These calculated values have been blurred a little, so none is exact

approximate HSE06 gives the Al_Si-N_O pair in hafnon, HfSiO4 (remark: the host may rearrange around Al_Si–N_O(+2)) a complex binding energy, Al_Si(0) + N_O(+2) → Al_Si–N_O(+2) of 3.33 eV.